# Neural-network predictions for possibly hypothetical materials (not simulated directly)

ML-DFT (r2SCAN) gives the (001) face of Fe₃RhAs₈ (space group P2/m) an E_vac − EF of 4.96 eV.
ML-r2SCAN+D3 gives a-Ga₉Ge₉S₈₂ (at.%) (remark: a learned potential made the glass) a predicted bandgap energy with band tails omitted of 1.98 eV.
ML-DFT (r2SCAN) gives Hf₂₃N₂₄ (space group R-3m) a ρ(300 K) of 33.8 μΩ-cm.
ML-DFT (r2SCAN) predicts that Na₂CaBi₂Sb₄O₁₅ (space group Cmc2₁) has a bulk elastic modulus of 122 GPa.
ML-DFT (r2SCAN) gives KNa3Mg16Bi12 (space group P-3m1) an electronic part of the relative permittivity at the r²SCAN level of 11.6.
ML-DFT (r2SCAN) gives RuZn (space group Pnma) a bulk elastic modulus of 188 GPa.
ML-DFT (r2SCAN) predicts that CsK₂NbO₄ (space group I-42m) has a formation energy of -2.37 eV per atom.
ML-DFT (r2SCAN) predicts that Ba₂AlNbS₆ (space group P-3m1) has an ε_inf of 8.5.